Within ML-r2SCAN with HSE06's shift, (K₂O)₀.₃₈₉(SiO₂)₀.₆₁₁ glass (remark: a learned potential made the glass; this method failed a lab check) is found to have a predicted Tauc optical gap of 5.19 eV.